Values estimated by a neural network

Compound, Symmetry, System, Theory, Remark, Result
Fm3̄m ZrN(100)/P6₃/mmc Tb(101̄0) stack, -, -, ML-r2SCAN+rVV10, this method failed a lab check, work of separation 2.10 J/m²
Pb₁₇BiTi₆O₃₆, "Pm, No. 6", antisite Ti on the Bi sublattice (TiBi), ML-r2SCAN with HSE06 band edges, further charges may be stable, transition level above valence band (+1/0) 1.32 eV
Ta₂Pd₃Se₈, "Pbam, No. 55", W on the Ta site (WTa), ML-DD-RSH-CAM, further charges may be stable, transition level above valence band (+1/0) 0.91 eV
"CoTa–HfO₂ interface, with 7 interfacial O atoms per nm²", -, -, ML-DFT (r2SCAN), a learned potential made the glass; this method failed a lab check, effective work function 4.26 eV